Calculated results with some random noise added

## monoclinic HfO2, C_O-C_O pair
approximate HSE06 results
remark: a level of C_O–C_O may be missing
transition level above valence band (0/-1): 3.88 eV